NaPt2Se4 (Cmce) by ML-r2SCAN => isotropic average of the lattice thermal conductivity tensor at 300 K without isotopic disorder (phonon Boltzmann equation, r2SCAN meta-GGA) 2.18 W/m·K
Sr3EuBr8 (R-3m), at 300 K by ML-r²SCAN+rVV10 => κL (isotopically pure) 1.13 W/m·K
Fr2NaAs3O9 (P213), temperature: 300 by ML-r2SCAN => isotropic average of the lattice thermal conductivity tensor at 300 K without isotopic disorder (phonon Boltzmann equation, r2SCAN meta-GGA) 0.44 W/m·K
SrLa2GeO6(O2) (P2/m), at 300 K by ML-r2SCAN => κL (isotopically pure) 3.07 W/m·K
TiOBr2 (C2), at 300 K by ML-r²SCAN+rVV10 => κL (isotopically pure) 4.4 W/m·K
HgIn2TiAs4 (I-42m) by ML-r²SCAN+rVV10 => isotropic average of the lattice thermal conductivity tensor at 300 K without isotopic disorder (phonon Boltzmann equation, r2SCAN meta-GGA) 2.66 W/m·K
CaRuTeO6 (P2/m) by ML-r2SCAN => isotropic average of the lattice thermal conductivity tensor at 300 K without isotopic disorder (phonon Boltzmann equation, r2SCAN meta-GGA) 8.9 W/m·K
KVO2(UO4)·H2O (P21/c) by ML-r2SCAN => isotropic average of the lattice thermal conductivity tensor at 300 K without isotopic disorder (phonon Boltzmann equation, r2SCAN meta-GGA) 1.26 W/m·K
CaZnAs (C2/m), temperature: 300 by ML-r2SCAN => isotropic average of the lattice thermal conductivity tensor at 300 K without isotopic disorder (phonon Boltzmann equation, r2SCAN meta-GGA) 3.4 W/m·K
Sr2GeSe2S2 (P21/m), at 300 K by ML-r²SCAN+rVV10 => κL (isotopically pure) 0.86 W/m·K
K3ScCdP2W2O15 (I-4m2) by ML-r2SCAN => isotropic average of the lattice thermal conductivity tensor at 300 K without isotopic disorder (phonon Boltzmann equation, r2SCAN meta-GGA) 1.10 W/m·K
nickel metavanadate (C2/m), at 300 K by ML-r²SCAN+U => κL (isotopically pure) 5.1 W/m·K
ReAgGeSi2 (Pbcn), temperature: 300 by ML-r2SCAN => isotropic average of the lattice thermal conductivity tensor at 300 K without isotopic disorder (phonon Boltzmann equation, r2SCAN meta-GGA) 4.0 W/m·K
BaSiTeO6 (P3), at 300 K by ML-r2SCAN => κL (isotopically pure) 8.2 W/m·K
SrPr2Mg2Ge3O12 (P-1), at 300 K by ML-r2SCAN => κL (isotopically pure) 3.15 W/m·K
Ra3MoO6 (Fm-3m), temperature: 300 by ML-r2SCAN => isotropic average of the lattice thermal conductivity tensor at 300 K without isotopic disorder (phonon Boltzmann equation, r2SCAN meta-GGA) 1.72 W/m·K
Rb3AlP2 (C2/c), at 300 K by ML-r²SCAN+rVV10 => κL (isotopically pure) 0.75 W/m·K
CdMnNi2F8 (C2/m), at 300 K by ML-r²SCAN+U => κL (isotopically pure) 4.4 W/m·K
GdIn7O12 (I212121), at 300 K by ML-r2SCAN => κL (isotopically pure) 9.1 W/m·K
Zn2SnP2Te (I-4m2), temperature: 300 by ML-r²SCAN+rVV10 => isotropic average of the lattice thermal conductivity tensor at 300 K without isotopic disorder (phonon Boltzmann equation, r2SCAN meta-GGA) 21.7 W/m·K
Sr3Al2P4 (Pnnm), at 300 K by ML-r²SCAN+rVV10 => κL (isotopically pure) 4.2 W/m·K
Ca2Hf3S8 (Pbam), at 300 K by ML-r2SCAN => κL (isotopically pure) 2.76 W/m·K
K4Ca2La3I11O3 (Pnma), at 300 K by ML-r²SCAN+rVV10 => κL (isotopically pure) 0.41 W/m·K
NaCaGaP2 (P3m1), temperature: 300 by ML-r2SCAN => isotropic average of the lattice thermal conductivity tensor at 300 K without isotopic disorder (phonon Boltzmann equation, r2SCAN meta-GGA) 3.3 W/m·K